Approximate values from a learned model for possibly hypothetical materials (not calculations).

When ordered Mg0.8Cd0.2S (space group #36) is calculated with ML-r²SCAN, the effective mass of electrons is 0.28 m0. We ran ML-r2SCAN+U on Na4Cu3GeO8 (space group R-3m) and found that its estimated band gap E_g is 0.00 eV. We ran ML-r2SCAN+rVV10 on the SnIrTe4 bilayer (remark: this method failed a lab check) and found that its interlayer separation energy is 0.537 J/m2. When c-BN(111)B deposited on orthorhombic BaAu2P4(011) is calculated with ML-r2SCAN+rVV10 (remark: this method failed a lab check), the work of interfacial separation is 1.69 J/m2. We ran ML-r2SCAN+U on SmCoO3 (space group Pnma) (at 300 K) and found that its isotopically pure lattice thermal conductivity is 9.5 W/m·K. We ran ML-r²SCAN on Ca2CeO4 (space group Fddd) and found that its effective mass of a hole (m*_h) is 2.66 m0. When a (01-12)-oriented surface of MgAg3Al3 intermetallic (space group #148) is calculated with ML-r²SCAN, the surface energy is 0.94 J/m2. We ran ML-r2SCAN+rVV10 with HSE06 band edges on the cubic Fe(110)/anti-Ruddlesden–Popper Ca4Bi2O(001) interface (remark: this method failed a lab check) and found that its n-type Schottky barrier height is 0.27 eV.